Surrogate-model predictions

The Be_Zr-N_O pair in monoclinic ZrO2 was studied in estimated HSE06 (remark: shallow levels aren't counted), where its ε(0/-3) − E_V equals 2.71 eV.

Within ML-predicted HSE06, S substituting for As next to Sb on the Al site in zinc-blende AlAs (space group F-43m) is found to have a pair binding energy for a Fermi level at the conduction band's bottom of 0.99 eV.

Zn replacing an Al atom next to a Cr atom at an interstitial site in alpha-Al2O3 was studied in estimated HSE06, where its binding energy (positive if they attract) (Zn_Al(-1) + Cr_i(-1) → Zn_Al–Cr_i(-2)) equals 0.06 eV.

Within surrogate HSE06, a single C atom replacing In adjacent to an interstitial Cl atom in bixbyite In2O3 (remark: shallow levels aren't counted) is found to have a CBM-referenced depth of ε(+2/+1) of 0.16 eV.

I on O's site next to Y on Sc's site in cubic Sc2O3 (space group Ia-3) was studied in estimated HSE06, where its energy released by the reaction I_O(-1) + Y_Sc(-2) → I_O–Y_Sc(-3) equals 0.5 eV.

An extra, interstitial Ni atom beside S replacing a F atom in cubic CaF2 was studied in estimated HSE06, where its pair binding energy (S_F(-1) + Ni_i(0) → S_F–Ni_i(-1)) equals 0.85 eV.

The first-neighbour pair formed by a vacancy left by a missing Mg atom and a single Re atom replacing Mg in rock-salt MgO was studied in estimated HSE06, where its binding energy with pair and constituents neutral equals 8.46 eV.

Ti_Y–V_Y pair, q = -2 in rhombohedral YOF was studied in surrogate HSE06, where its kinetic barrier to long-range diffusion equals 3.04 eV.

Within ML-estimated r2SCAN, substitutional Au on the N sublattice diffusing with a N vacancy in WC-type TaN is found to have a long-range migration barrier of 5.05 eV.

Within surrogate HSE06, interstitial iron next to an extra, interstitial lithium atom in wurtzite GaN is found to have a binding energy (attraction positive) for Fe_i(+1) + Li_i(+1) → Fe_i–Li_i(+2) of -0.29 eV.

Within ML-predicted HSE06, Cu on Ga's site next to Mg on Ga's site in zinc-blende GaAs (space group F-43m) is found to have a pair binding energy at total charge 0 of 0.16 eV.

Within surrogate HSE06, Mg on Ti's site next to P on Sr's site in tetragonal SrTiO3 is found to have a charge-neutral pair binding energy of 3.95 eV.